Calculated results with some random noise added

approximate HSE06 run on wurtzite GaN, P substituting for N in the first coordination shell of an interstitial N atom (remark: P_N–N_i(+5) has rearranged away from the named sites; P_N–N_i(+5) may not be converged; the host may rearrange around P_N–N_i(+5)) finished: binding energy evaluated at the valence band's top = 3.18 eV
approximate HSE06 run on monoclinic HfO2, nearest-neighbour pair of substitutional Ca on the Hf site and the S_O substitutional defect finished: +2/0 thermodynamic level (from VBM) = 2.12 eV